Estimates, from a fitted model

For each compound: ML-estimated bandgap [electron volts]; ML-estimated atomic volume [Å³]; ML-estimated formation enthalpy [eV/atom]
KSbMoO6, 3.04, 15.08, -1.93
EuB2BrO4, 3.09, 13.59, -2.80
Cd0.2Ga0.8Sb0.7Te0.3, 0.83, 29.2, -0.28
RbC3Ca3, 1.53, 23.1, -0.19
K2FeSn3Se8, 1.48, 29.6, -0.68
KBaCl3, 7.56, 32.8, -2.67
Nb6PTa3O25, 3.57, 13.74, -2.86
CsHf0.05W1.95O6 [Fd-3m], 2.44, 15.22, -2.29